# Values estimated by a neural network for materials that may not exist (not simulated directly)

ML-r²SCAN run on LaIn2Ge2 [P-3m1] finished: lowest plasma frequency = 2.28 eV
ML-r²SCAN run on monoclinic Au2MgY6 [C2/m] finished: lowest plasma frequency = 1.65 eV
ML-r²SCAN+rVV10 run on orthorhombic Eu6Li2Mg3Ti6Zn4 [Amm2] finished: lowest plasma frequency = 0.93 eV
ML-r²SCAN run on trigonal C5Ir7Si6Y7 [P3221] finished: lowest plasma frequency = 1.15 eV
ML-r²SCAN run on TaNb14Sn [P4/mmm] finished: lowest plasma frequency = 4.96 eV
ML-r²SCAN run on tetragonal NiPd6Sn [I4/mmm] finished: lowest plasma frequency = 3.81 eV
ML-r²SCAN run on rhombohedral Al3TaZn3 [R-3m] finished: lowest plasma frequency = 5.04 eV
ML-r²SCAN run on Sr3Pd2Co [P4/mmm] finished: lowest plasma frequency = 1.92 eV